GeS<sub>1.97</sub>Se<sub>0.03</sub> (space group P4<sub>2</sub>/nmc, no. 137) is associated with an ML-estimated bandgap of 2.60 eV. Ge<sub>6</sub>FeCd<sub>2</sub>N<sub>6</sub> (space group P-3, no. 147) is associated with an ML-estimated bandgap of 1.56 eV. Zn<sub>3</sub>Ga<sub>8</sub>CuO<sub>16</sub> is associated with an ML-estimated bandgap of 3.15 eV. Rb2ZnBr2Cl2 is associated with an ML-estimated bandgap of 5.31 eV. LiIn<sub>4</sub>GaO<sub>8</sub> is associated with an ML-estimated bandgap of 3.14 eV. LiZnInS<sub>3</sub> is associated with an ML-estimated bandgap of 2.91 eV. BaSeMo<sub>2</sub>O<sub>9</sub> is associated with an ML-estimated bandgap of 3.02 eV. Cs2SeBr6 is associated with an ML-estimated bandgap of 2.04 eV.